Machine-learning estimates, not calculations

When LiTl(110) covered by TiAl3(101) is calculated with ML-predicted r2SCAN+rVV10, the interface separation energy is 1.89 J m-2.
When AlGaN2(010) [wurtzite (10-10)] covered by CoSn(10-10) is calculated with ML-predicted r2SCAN+rVV10 (remark: this method failed a lab check: work of separation), the interface separation energy is 1.93 J m-2.
When TiN(001) on SiC(11−20) (4H structure) is calculated with ML-predicted r2SCAN+rVV10 (remark: this method failed its lab check), the work of interfacial separation per unit area is 2.15 J m-2.
When Al(110) covered by Ag(110) is calculated with ML-predicted r2SCAN+rVV10, the interface separation energy is 2.52 J m-2.